1. amorphous B₀.₇₃P₀.₂₇: ML-r2SCAN (remark: a learned potential made the glass) volumetric mass density 4.33 g cm⁻³
2. amorphous Zr₀.₈₅Ba₀.₀₉Al₀.₀₆O₁.₈₈: ML-r²SCAN+rVV10 (remark: a learned potential made the glass) volumetric mass density 5.33 g cm⁻³
3. amorphous Sr₀.₅Ta₀.₃₅W₀.₁₅O₁.₈₂: ML-r²SCAN+rVV10 (remark: a learned potential made the glass) volumetric mass density 6.10 g cm⁻³
4. amorphous Mg67Si27B6 oxynitride with 15% N: ML-r²SCAN+rVV10 (remark: a learned potential made the glass) volumetric mass density 2.87 g cm⁻³
5. amorphous Ge₀.₅Se₀.₃₆Ga₀.₁₄: ML-r²SCAN+rVV10 (remark: a learned potential made the glass) volumetric mass density 4.98 g cm⁻³
6. amorphous Ge67B18Al15 oxide: ML-r²SCAN+rVV10 (remark: a learned potential made the glass) volumetric mass density 3.34 g cm⁻³
7. amorphous Pt₀.₆B₀.₂₁Al₀.₁₉: ML-r2SCAN (remark: a learned potential made the glass) volumetric mass density 13.43 g cm⁻³
8. amorphous Hf16Se61S23: ML-r²SCAN+rVV10 (remark: a learned potential made the glass) volumetric mass density 4.92 g cm⁻³
9. amorphous Ta₀.₅₅Zr₀.₄₅O₂.₂₇: ML-r²SCAN+rVV10 (remark: a learned potential made the glass) volumetric mass density 6.88 g cm⁻³
10. amorphous Sn58S23Ga10Zr9 oxide: ML-r²SCAN+rVV10 (remark: a learned potential made the glass) volumetric mass density 5.31 g cm⁻³
11. a-Si–Sb–Te–S (13 at.% Si, 37 at.% Sb, 33 at.% Te and 17 at.% S): ML-r²SCAN+rVV10 (remark: a learned potential made the glass) volumetric mass density 4.86 g cm⁻³
12. amorphous Ge₀.₅₇Te₀.₄₃: ML-r²SCAN+rVV10 (remark: a learned potential made the glass) volumetric mass density 5.48 g cm⁻³
13. amorphous La₀.₃₃Zr₀.₃₂Hf₀.₂₈Nb₀.₀₇O₁.₈₇: ML-r²SCAN+rVV10 (remark: a learned potential made the glass) volumetric mass density 6.74 g cm⁻³
14. amorphous Ag₀.₈₆Ge₀.₁₄: ML-r²SCAN+rVV10 (remark: a learned potential made the glass) volumetric mass density 8.69 g cm⁻³
15. amorphous Te₀.₇₉W₀.₂₁: ML-r²SCAN+rVV10 (remark: a learned potential made the glass) volumetric mass density 6.52 g cm⁻³
16. amorphous Sn₀.₈Hf₀.₁₂Zr₀.₀₈Ox: ML-r²SCAN+rVV10 (remark: a learned potential made the glass) volumetric mass density 6.81 g cm⁻³
17. amorphous Sb49Ga31Ge11W9 oxide: ML-r²SCAN+rVV10 (remark: a learned potential made the glass) volumetric mass density 5.57 g cm⁻³
18. amorphous S₀.₄₇Sb₀.₃₉B₀.₁₄: ML-r²SCAN+rVV10 (remark: a learned potential made the glass) volumetric mass density 3.92 g cm⁻³
19. amorphous Al₀.₅₂Si₀.₃₅La₀.₁₃O₁.₆₈: ML-r²SCAN+rVV10 (remark: a learned potential made the glass) volumetric mass density 3.34 g cm⁻³
20. amorphous Ni₀.₇₇Hf₀.₁₄Nb₀.₀₉: ML-r2SCAN (remark: a learned potential made the glass) volumetric mass density 10.40 g cm⁻³
21. amorphous In₀.₅₂Si₀.₂₄Zn₀.₂₄O₁.₅: ML-r²SCAN+rVV10 (remark: a learned potential made the glass) volumetric mass density 5.52 g cm⁻³
22. amorphous In38Sn29Ga25Hf8 oxide: ML-r²SCAN+rVV10 (remark: a learned potential made the glass) volumetric mass density 6.69 g cm⁻³
23. amorphous Zr₀.₅₉Si₀.₁₅Ti₀.₁₄Nb₀.₁₂O₂.₀₆: ML-r²SCAN+rVV10 (remark: a learned potential made the glass) volumetric mass density 4.73 g cm⁻³
24. amorphous S₀.₃₄Ge₀.₃₃Sn₀.₁₉Se₀.₁₄: ML-r²SCAN+rVV10 (remark: a learned potential made the glass) volumetric mass density 4.48 g cm⁻³